Estimated by a model fitted to DFT

Crystal; Space group; System; Theory; Remark; Result
monoclinic ZrO2; -; chlorine on the oxygen site next to a Ni_i interstitial; ML-predicted HSE06; shallow levels aren't counted; +2/+1 thermodynamic level below the CBM 2.29 eV
wurtzite ZnO; P63mc; nearest-neighbor pair of Si on the Zn site and a Re atom occupying a Zn site; surrogate HSE06; shallow levels aren't counted; transition level below conduction band (+5/+4) 1.98 eV